Calculated results with some random noise added

approximate HSE06 hybrid DFT gives In migration by the vacancy mechanism in YOF (space group R-3m) (rhombohedral, on Y's site, paired with a vacancy of Y, charge -3) a migration barrier in the (0 0 1) plane of 2.89 eV.
approximate HSE06 hybrid DFT predicts that B_{i} migration in monoclinic HfO2 (triply positive) has a migration barrier along [0 0 1] of 0.83 eV.
approximate r2SCAN meta-GGA gives Cr_{i} migration in hexagonal La2O3 (triply positive, unpaired electrons: 3) (remark: The lowest form's or the saddle's largest moves, in the smaller cell and then in HSE06, add up to over 0.8 Å, so HSE06's value is less sure) a migration barrier in the (0 0 1) plane of 1.69 eV.
approximate HSE06 hybrid DFT predicts that Sn_{i} migration in hexagonal BN (doubly positive) has a migration barrier in the (0 0 1) plane of 0.63 eV.